Predictions of a model fitted to DFT (not first-principles results).

Sr2AgZnSnBi (space group P3m1) | ML-r2SCAN | estimated band gap: 0.0 eV
spinel Co3O4(100) with a cubic TiCoSb(100) overlayer | ML-r2SCAN+rVV10 (remark: this method failed a lab check) | work of separation: 3.7 J/m²
(Ge,Nd)O_x-inserted amorphous SiO2/HfO2 (inserted cations: 50% Ge, 50% Nd) | ML-r2SCAN (remark: a learned potential made the glass; this method failed a lab check; the HfO2 is largely crystalline) | threshold shift: -0.32 V
Er5Si3 on Si(110) | ML-r2SCAN with HSE06 band edges (remark: this method failed a lab check; 4f levels left out) | electron barrier: 0.4 eV
Cu7Al8SnTe16 (space group I-4) | ML-HSEsol | estimated band gap: 0.1 eV
solid solution of calcium in palladium at a temperature of 800 K | ML-r2SCAN | free energy of segregation to grain boundaries: -0.5 eV
HfTa2ReIrB2 (space group Amm2), (110) surface | ML-r2SCAN | work function: 4.3 eV
GeB4Te8 (space group I-4), (100) surface | ML-r2SCAN | ionization potential: 4.8 eV